Surrogate-model predictions for materials that may not exist (not calculations)

[ML-r²SCAN+rVV10] La3GaBr3 (I4132, cubic): longitudinal acoustic velocity = 3.45 km s⁻¹
[ML-DFT-r2SCAN] ZrGa3Ag2Au2 (P4/mmm, tetragonal): 400–700 nm absorption cross section per volume of a sphere in water in the small-particle limit = 13.5 μm²/μm³
[ML-DFT-r2SCAN] Ba4CaMg6In6Cu (Cm, monoclinic): Im ε_inter at ħω = 0.5 eV = 59
[ML-DFT-r2SCAN] ScCu2Zn (Fm-3m, cubic): energy by which FM order is favored over the best competing order = 3 meV per magnetic atom
[ML-r²SCAN+SOC] C3H6ON3S2 (P21/c): r²SCAN energy gap with spin-orbit interaction = 3.41 eV
[ML-DFT-r2SCAN] Li2InBS4 (I-4, tetragonal): effective mass of holes in the a–b plane = 1.17 m0
[ML-r²SCAN shifted to the HSE06 gap] Cr2MgAs2S6 (C2/c, monoclinic): energy at which direct absorption first reaches 10 per micrometre = 2.46 eV
[ML-DFT-r2SCAN] Hf2NiGe2 (C2/m, monoclinic): R at λ = 450 nm = 45.6 %